GaGeAsSe in R3m, at 300 K | ML-r²SCAN | κ_lat without phonon-isotope scattering: 20 W m-1 K-1
SnZnCd4Cs2Se8 in C2/c, temperature: 300 | ML-r2SCAN+rVV10 | κL (avg., isotopically pure, 300 K, r2SCAN-BTE): 0.4 W m-1 K-1